Surrogate-model predictions

## Pm-3m YPt3(100) on Fm-3m Fe3Al(100)
ML-estimated r2SCAN+rVV10 results
work of interfacial separation: 5.4 J/m²

## SrSn(001)/Ti5Al2C3(0001)
ML-estimated r2SCAN+rVV10 results
work of interfacial separation: 2 J/m²

## FePd(101)/Ta5B6(010)
ML-estimated r2SCAN+rVV10 results
work of interfacial separation: 5 J/m²

## Ag(111)/ZnF2(110)
ML-estimated r2SCAN+rVV10 results
remark: this method failed a lab check: work of separation
work of interfacial separation: 0.6 J/m²

## Fm-3m LaTe(100) on P63/mmc Nb2AlC(10-10)
ML-estimated r2SCAN+rVV10 results
work of interfacial separation: 1.5 J/m²

## YGe3(010)/WSe2(0001)
ML-estimated r2SCAN+rVV10 results
remark: this method failed a lab check: work of separation
work of interfacial separation: 1.2 J/m²

## Ta2C(0001)/Pd(111)
ML-estimated r2SCAN+rVV10 results
work of interfacial separation: 5.7 J/m²

## α-W(110)/YPo(100)
ML-estimated r2SCAN+rVV10 results
work of interfacial separation: 1.9 J/m²

## Fd-3m ZrMo2(100) on I-4 ZnGa2Se4(100)
ML-estimated r2SCAN+rVV10 results
remark: this method failed a lab check: work of separation
work of interfacial separation: 2.8 J/m²

## Ni(001)/SrMoO3(110) (cubic perovskite structure) interface
ML-estimated r2SCAN+rVV10 results
remark: this method has passed no lab check, and failed one on pairs that react
work of separation (WoS): 2.3 J/m²

## LaZn5(10-10)/SrZn2P2(0001)
ML-estimated r2SCAN+rVV10 results
remark: this method failed a lab check: work of separation
work of interfacial separation: 1.7 J/m²

## GeSb2Te4(0001)/K2SO4(100)
ML-estimated r2SCAN+rVV10 results
work of interfacial separation: 0.1 J/m²

## YOF(01-12)/Y3TaO7(110)
ML-estimated r2SCAN+rVV10 results
work of interfacial separation: 2.1 J/m²

## Ni3Se2(01-12)/BaBiO3(10-1)
ML-estimated r2SCAN+rVV10 results
remark: this method failed a lab check: work of separation
work of interfacial separation: 1.2 J/m²

## TbAs(100)/SrMg2Bi2(0001)
ML-estimated r2SCAN+rVV10 results
remark: this method failed a lab check: work of separation
work of interfacial separation: 0.9 J/m²

## TaMoN(001)/ZnTe(100)
ML-estimated r2SCAN+rVV10 results
remark: this method failed a lab check: work of separation
work of interfacial separation: 1 J/m²